Predictions of a model fitted to DFT for known or invented materials (not simulated directly)

We ran ML-r2SCAN with HSE06's shift on amorphous La72Si18P10 oxide (remark: a learned potential made the glass; this method failed a lab check) and found that its estimated Tauc gap is 5.56 eV. We ran ML-r2SCAN+rVV10 on the cubic SrF2(111)/cubic CdTe(100) interface (remark: this method failed a lab check) and found that its interfacial work of separation is 0.33 J/m². When Ir and P on each other's sites in IrGeP [No. 145] (charge: 0) is calculated with ML-r²SCAN, the E_f (close antisite pair) is 3.54 eV. When the (110) facet of V3MnRu2 [No. 123] is calculated with ML-r²SCAN, the E_vac − EF is 4.62 eV. When monolayer BiOI on ZrSiTe is calculated with ML-r2SCAN+rVV10 with HSE06 band edges (remark: this method failed a lab check), the n-type Schottky barrier height is 0.10 eV. When Lu2Y2C3 [No. 199] (temperature: 300) is calculated with ML-r²SCAN, the isotopically pure average lattice thermal conductivity at 300 K (r2SCAN, BTE) is 2.83 W/(m·K). When the GaSb0.5625As0.4375/Ga0.0625Al0.9375As heterojunction grown on InP(001) is calculated with ML-HSE06 with spin–orbit coupling (remark: this method failed a lab check), the ΔEv (GaAs0.4375Sb0.5625 relative to Al0.9375Ga0.0625As) is 0.85 eV. We ran ML-r2SCAN+rVV10 on the (110) facet of Fe3GaAl2 [No. 123] and found that its E_vac − EF is 4.63 eV. We ran ML-r2SCAN+rVV10 on the (111) facet of In2ONF [No. 73] and found that its valence band maximum below the vacuum level is 5.99 eV. When the (001) surface of BeSiGe3As4P2 [P1] is calculated with an ML model of the study of adsorption in HSE06 (starting from r2SCAN's structures), the ΔE_ads(CO) at the HSE06 level is -0.59 eV. We ran ML-r2SCAN+rVV10 on LiDySe2 [R-3m] (remark: 4f levels left out) and found that its estimated band gap is 1.93 eV. We ran ML-PBEsol on Hf3Ta5MoAs3C2 [No. 62] and found that its heat of formation is -0.73 eV atom⁻¹. We ran an ML model of a dielectric-dependent hybrid with spin–orbit coupling on the β-Ga1.5In0.5O3/β-Al0.75In0.5Ga0.75O3 heterojunction grown on β-Al0.75Ga1.25O3(−201) (remark: this method failed a lab check) and found that its ΔEc (β-Al0.75In0.5Ga0.75O3 relative to β-In0.5Ga1.5O3) is 0.36 eV. We ran ML-r²SCAN on amorphous Si68Y32 oxynitride with 35% N (remark: a learned potential made the glass) and found that its estimated band gap Eg including band-tail states is 3.59 eV. We ran ML-r²SCAN on Ni3CuSi6 [R-3m] and found that its shear modulus of elasticity is 77 GPa. We ran ML-r2SCAN+rVV10 on melt-quenched amorphous AlGeSbSe (atomic ratio Al:Ge:Sb:Se = 32:25:24:19) (remark: a learned potential made the glass) and found that its ρ is 4.75 g/cm^3. We ran ML-r²SCAN on the (310) facet of Ba2Ca4SbPd6 [No. 83] and found that its E_vac − EF is 2.81 eV. We ran an ML model of a learned potential on melt-quenched amorphous Si–Ta–Sr–O (20 at.% Si, 10.3 at.% Ta, 1.9 at.% Sr and 67.7 at.% O) and found that its ρ is 3.95 g/cm^3. When the (110) surface of CuInSn2S4 [P21] is calculated with ML-r2SCAN+rVV10, the surface energy is 0.41 J/m². We ran ML-HSE06 with spin–orbit coupling on GaAs0.375Sb0.625/AlAs0.5625Sb0.4375 on InP(001) (remark: this method failed a lab check) and found that its ΔEv (GaAs0.375Sb0.625 relative to AlAs0.5625Sb0.4375) is 0.64 eV. We ran ML-r²SCAN on melt-quenched amorphous GeSbTeSe (atomic ratio Ge:Sb:Te:Se = 14:38:8:40) (remark: a learned potential made the glass) and found that its DC dielectric constant is 27.7. When Sr2Ag22PtAu [No. 12] is calculated with ML-r²SCAN, the estimated band gap is 0.00 eV. We ran ML-r2SCAN with HSE06 band edges on a Li substitutional on Zn (Li_Zn) in ZnGeO3 [No. 148] (remark: further charges may be stable) and found that its (0/−1) charge transition level above the VBM is 0.92 eV. We ran ML-r2SCAN+rVV10 on the (01-11) surface of Nb3GaCN [P-3m1] and found that its E_vac − EF is 3.83 eV.